Rough figures, taken from calculations and perturbed at random

HfSiO4 (I41/amd), B on Si's site next to Y on Hf's site / approximate HSE06 / complex binding energy (isolated defects minus complex) for B_Si^{•} + Y_Hf′ → (B_Si–Y_Hf)^{×} 1.48 eV